Estimated by a model fitted to DFT

Crystal & Functional & Remark & Result \\
\hline
TaSb$_{2}$(20$\bar{1}$) on Ba$_{3}$SiO$_{5}$(001) & ML-predicted r2SCAN+rVV10 & this method failed a lab check: work of separation & work per unit area to separate the interface into two free surfaces 0.85 J m-2 \\
Nb$_{3}$Si$_{2}$(100) on Al(111) & ML-predicted r2SCAN+rVV10 & - & work per unit area to separate the interface into two free surfaces 3.3 J m-2 \\
Pm-3m ErMg(100) on Fm-3m TbAs(100) & ML-predicted r2SCAN+rVV10 & - & work per unit area to separate the interface into two free surfaces 2.26 J m-2 \\
Ru(10$\bar{1}$0) on Sc$_{2}$C(01$\bar{1}$1) & ML-predicted r2SCAN+rVV10 & - & work per unit area to separate the interface into two free surfaces 3.82 J m-2 \\
film of Ag(001) on WSi-ended W5Si3-type W$_{5}$Si$_{3}$(110) & ML-predicted r2SCAN+rVV10 & this method has passed no lab check, and failed one on pairs that react & reversible work per unit area to separate the interface into two free surfaces 2.77 J m-2 \\
I-4 ZnAl2Te4(100) on P-1 Nb2Se9(010) & ML-predicted r2SCAN+rVV10 & - & work per unit area to separate the interface into two free surfaces 0.35 J m-2 \\
Re(10$\bar{1}$1) on PaIr$_{3}$(100) & ML-predicted r2SCAN+rVV10 & - & work per unit area to separate the interface into two free surfaces 5.9 J m-2 \\
PtSn(10$\bar{1}$1) on Ti$_{3}$InN(100) & ML-predicted r2SCAN+rVV10 & - & work per unit area to separate the interface into two free surfaces 3.21 J m-2 \\
R-3m CuAlO2(11-20) on P63/mmc WSe2(0001) & ML-predicted r2SCAN+rVV10 & - & work per unit area to separate the interface into two free surfaces 0.44 J m-2 \\
Nb$_{2}$C(100) on MgGeP$_{2}$(110) & ML-predicted r2SCAN+rVV10 & this method failed a lab check: work of separation & work per unit area to separate the interface into two free surfaces 2.63 J m-2 \\
Sn(110) on Co$_{2}$AlSi$_{2}$(01$\bar{1}$1) & ML-predicted r2SCAN+rVV10 & - & work per unit area to separate the interface into two free surfaces 1.93 J m-2 \\
NaCl(110) on rhombohedral LaAlO$_{3}$(01$\bar{1}$2) & ML-predicted r2SCAN+rVV10 & - & work per unit area to separate the interface into two free surfaces 0.71 J m-2 \\
In$_{4}$Sn$_{3}$O$_{12}$(100) on Ar(110) & ML-predicted r2SCAN+rVV10 & - & work per unit area to separate the interface into two free surfaces 0.17 J m-2 \\
film of Zn(0001) on Al-ended 211 MAX-type Ta$_{2}$AlC(0001) & ML-predicted r2SCAN+rVV10 & this method has passed no lab check, and failed one on pairs that react & reversible work per unit area to separate the interface into two free surfaces 1.98 J m-2 \\
I4/mmm Pa(101) on I4/mmm Gd2BiO2(103) & ML-predicted r2SCAN+rVV10 & - & work per unit area to separate the interface into two free surfaces 3.16 J m-2 \\
Os(10$\bar{1}$1) on CaAl$_{4}$O$_{7}$(110) & ML-predicted r2SCAN+rVV10 & this method failed a lab check: work of separation & work per unit area to separate the interface into two free surfaces 1.94 J m-2 \\